Estimated by a model fitted to DFT

With ML-estimated r2SCAN, we obtain for interstitial W diffusion in GaAs (F-43m) (zinc-blende, charge +4) a kinetic barrier to long-range diffusion of 1.93 eV.

Calculations on a vacancy of Ga next to interstitial Cr in zinc-blende GaP with ML-HSE06 yield a binding energy when E_F lies at mid-gap of 2.68 eV.

Calculations on interstitial Cu directly beside one P atom in place of a host C atom in diamond with surrogate HSE06 (remark: shallow levels aren't counted) yield a position of the +1/0 level above the VBM of 2.77 eV.

Calculations on B at a Mo site next to a Na_Mo substitution in bulk 2H-MoS2 with estimated HSE06 (remark: shallow levels aren't counted) yield a transition level above valence band (-2/-3) of 1.07 eV.